Q: What does ML-r²SCAN+rVV10 give for the rubidium potassium palladium sulfide RbKPdS$_{3}$ in P$\bar{1}$?
A: The electron density of states mass is 3 m_e.

Task: estimate the ML-r²SCAN+rVV10 result for S15H13F in Cc.
Answer: electron density of states mass 4 m_e

Task: estimate the ML-r2SCAN result for Al2SbP in I-42d.
Answer: electron density of states mass 0.6 m_e

Task: estimate the ML-r²SCAN+rVV10 result for H$_{36}$C$_{29}$N$_{3}$Cl$_{7}$O$_{3}$ in Amm2.
Answer: electron density of states mass 7 m_e

Q: What does ML-r2SCAN give for EuMoO4Br in P-1?
A: The electron density of states mass is 14 m_e.

Q: What does ML-r2SCAN give for Ba$_{3}$Ca$_{3}$Th$_{3}$C$_{9}$N$_{20}$ in P$\bar{1}$?
A: The electron density of states mass is 4 m_e.

Task: estimate the ML-r2SCAN result for CsNaP$_{2}$S$_{4}$O$_{2}$ in P$\bar{1}$.
Answer: electron density of states mass 2.3 m_e

Task: estimate the ML-r²SCAN+rVV10 result for the calcium magnesium bismuth nitride Ca$_{3}$Mg$_{6}$Bi$_{5}$N in Pmmn.
Answer: electron density of states mass 0.5 m_e